| compound | method | remark | predicted E_g (Tauc) [eV] |
|---|---|---|---|
| melt-quenched amorphous B–Sc–O (25.2 at.% B, 14.8 at.% Sc and 60 at.% O) | ML-r²SCAN with HSE06's shift | a learned potential made the glass; this method failed a lab check | 6.1 |
| SiSe4 glass | ML-r²SCAN with HSE06's shift | a learned potential made the glass; this method failed a lab check | 1.8 |
| boron zirconium yttrium silicon oxide glass (B0.36Zr0.31Y0.28Si0.05O1.68) | ML-r²SCAN with HSE06's shift | a learned potential made the glass; this method failed a lab check | 5.5 |
| amorphous Si44Cu41Ta15 oxide | ML-r²SCAN with HSE06's shift | a learned potential made the glass; this method failed a lab check | 4.5 |
| silicon strontium zirconium aluminum oxide glass (Si0.41Sr0.37Zr0.18Al0.04O1.61) | ML-r²SCAN with HSE06's shift | a learned potential made the glass; this method failed a lab check | 5.7 |
| aluminum tungsten oxide glass (Al0.68W0.32O1.98) | ML-r²SCAN with HSE06's shift | a learned potential made the glass; this method failed a lab check | 4.3 |
| Ge-Te-S-Si glass (33 at.% Te, 15 at.% S and 12 at.% Si, balance Ge) | ML-r²SCAN with HSE06's shift | a learned potential made the glass; this method failed a lab check | 0.6 |
| amorphous Si72La15Ca13 oxynitride with 22% N | ML-r²SCAN with HSE06's shift | a learned potential made the glass; this method failed a lab check | 5.4 |
| Zr23.3Si17.6O14.2N45 glass | ML-r²SCAN with HSE06's shift | a learned potential made the glass; this method failed a lab check | 3.1 |
| Se-Te-Ge glass (39 at.% Te and 17 at.% Ge, balance Se) | ML-r²SCAN with HSE06's shift | a learned potential made the glass; this method failed a lab check | 1.0 |
| Te-Ta-Se glass (8 at.% Ta and 8 at.% Se, balance Te) | ML-r²SCAN with HSE06's shift | a learned potential made the glass; this method failed a lab check | 0.6 |
| Al-Sn-B-O glass (cation ratio Al:Sn:B = 85:8:7) | ML-r²SCAN with HSE06's shift | a learned potential made the glass; this method failed a lab check | 4.5 |
| Al26.4Si8.2Zr4.3O54.4N6.7 glass | ML-r²SCAN with HSE06's shift | a learned potential made the glass; this method failed a lab check | 5.0 |
| (Hf0.57Zr0.25Si0.18)O2 glass | ML-r²SCAN with HSE06's shift | a learned potential made the glass; this method failed a lab check | 5.4 |
| amorphous Zr58Ge22Hf20 oxide | ML-r²SCAN with HSE06's shift | a learned potential made the glass; this method failed a lab check | 5.2 |
| Se-Ge-In glass (38 at.% Ge and 20 at.% In, balance Se) | ML-r²SCAN with HSE06's shift | a learned potential made the glass; this method failed a lab check | 0.5 |
| amorphous Hf45Ti32Y15Si8 oxide | ML-r²SCAN with HSE06's shift | a learned potential made the glass; this method failed a lab check | 4.4 |
| amorphous Ge14S38Te48 | ML-r²SCAN with HSE06's shift | a learned potential made the glass; this method failed a lab check | 0.8 |
| Se-As-Sn glass (19 at.% As and 12 at.% Sn, balance Se) | ML-r²SCAN with HSE06's shift | a learned potential made the glass; this method failed a lab check | 1.4 |
| zinc silicon bismuth oxide glass (Zn0.58Si0.3Bi0.12O1.36) | ML-r²SCAN with HSE06's shift | a learned potential made the glass; this method failed a lab check | 3.7 |
| hafnium tantalum oxide glass (Hf0.58Ta0.42O2.21) | ML-r²SCAN with HSE06's shift | a learned potential made the glass; this method failed a lab check | 4.9 |
| amorphous Zr31Al29Hf26Y14 oxide | ML-r²SCAN with HSE06's shift | a learned potential made the glass; this method failed a lab check | 5.4 |
| IGO glass (Ga:In = 86:14) | ML-r²SCAN with HSE06's shift | a learned potential made the glass; this method failed a lab check | 3.0 |
| Al18.2Si11.1Ta6.3B1.5O53.4N9.4 glass | ML-r²SCAN with HSE06's shift | a learned potential made the glass; this method failed a lab check | 4.6 |
| amorphous Sb16Ge15Te35Se34 | ML-r²SCAN with HSE06's shift | a learned potential made the glass; this method failed a lab check | 1.0 |
| Ge-Si-Se-Ga glass (42 at.% Si, 10 at.% Se and 5 at.% Ga, balance Ge) | ML-r²SCAN with HSE06's shift | a learned potential made the glass; this method failed a lab check | 0.9 |
| titanium gallium oxide glass (Ti0.66Ga0.34O1.83) | ML-r²SCAN with HSE06's shift | a learned potential made the glass; this method failed a lab check | 4.1 |
| amorphous Si65Al27La8 oxynitride with 43% N | ML-r²SCAN with HSE06's shift | a learned potential made the glass; this method failed a lab check | 5.1 |
| amorphous Ti76Al24 oxide | ML-r²SCAN with HSE06's shift | a learned potential made the glass; this method failed a lab check | 4.1 |
| amorphous Ti58Pb42 oxide | ML-r²SCAN with HSE06's shift | a learned potential made the glass; this method failed a lab check | 3.6 |
| Zn22.5Si20.7O42.6N14.2 glass | ML-r²SCAN with HSE06's shift | a learned potential made the glass; this method failed a lab check | 3.7 |
| silicon sodium zirconium aluminum oxide glass (Si0.57Na0.18Zr0.15Al0.1O1.68) | ML-r²SCAN with HSE06's shift | a learned potential made the glass; this method failed a lab check | 5.9 |